Estimated by a model fitted to DFT

ZrB$_{12}$ (100) [Fm-3m] on top of Ti$_2$O$_3$ (01-12) [R-3c]
functional: ML-predicted r²SCAN+rVV10
work of separation: 2.71 J/m²

ErSb (100) [Fm-3m] on top of Zr$_2$InN (0001) [P6$_3$/mmc]
functional: ML-predicted r²SCAN+rVV10
work of separation: 2.44 J/m²